# Output of a DFT surrogate for real and hypothetical materials

crystal; space group; system; functional; result
monoclinic NaAgPuS3; P21/m, monoclinic; Zr replacing Na (ZrNa); ML-r²SCAN+rVV10, against HSE06's band edges; ionization energy of the deepest defect level, measured from the nearer band edge 0.396 eV
(111)-oriented monoclinic ditungsten boride surface; Pm, monoclinic; -; ML-DFT (r2SCAN); tensile surface stress τ averaged over in-plane directions 3.81 N/m
rhombohedral KSbTe2; R-3m, rhombohedral; -; ML-r²SCANh; estimated E_g (direct) 1.67 eV
tetragonal ordered Ba0.5Sr0.5Be2N2; P4/mmm, tetragonal; -; ML-DFT (r2SCAN); E_coh 4.96 eV atom⁻¹
monoclinic Li2HfS3; C2/m, monoclinic; -; ML-r²SCAN+rVV10; net magnetic moment μ 0.000 μB/atom
orthorhombic Y2P2Ge3; Cmcm, orthorhombic; -; ML-DFT (r2SCAN); reflectivity at the dip wavelength 46.9 %
orthorhombic Nb2Rh5Pt; Pbam, orthorhombic; -; ML-DFT (r2SCAN); R(650 nm) 62.8 %
orthorhombic Ca2Ir2P; Immm, orthorhombic; -; ML-DFT (r2SCAN); luminous transmittance of a 10 nm thick film 39.6 %